A fitted model's guesses for known or invented materials

Formula & Space group & Method & Interband ε$_2$ at 1.5 eV \\
\hline
Ba$_2$RhP$_2$ & I4/mmm & ML-r²SCAN & 7.9 \\
Mn$_2$SbZn$_6$ & Pm$\bar{3}$m & ML-r²SCAN & 31.1 \\
La$_5$YTe$_6$ & C2/m & ML-r2SCAN+rVV10 & 2.74 \\
ZrHfCo4 & Immm & ML-r²SCAN & 36.3 \\
Sr$_5$Al$_5$Sb & P$\bar{6}$m2 & ML-r²SCAN & 25.7 \\
LaRhZnZr$_2$ & I$\bar{4}$m2 & ML-r²SCAN & 26.6 \\
La$_{18}$Si$_3$Pt$_8$Rh$_7$ & Fm$\bar{3}$m & ML-r²SCAN & 24.0 \\
Ni$_2$PdAl$_3$ & P321 & ML-r²SCAN & 11.0 \\
Zr$_5$RuAg$_4$ & P4/mmm & ML-r²SCAN & 20.4 \\
Hf2GaAl3 & R-3m & ML-r²SCAN & 32.1 \\
La$_2$Mg$_4$GaAs$_3$ & P$\bar{4}$m2 & ML-r²SCAN & 11.4 \\
CuSiNi$_2$Ge$_4$ & C2/m & ML-r²SCAN & 33.2 \\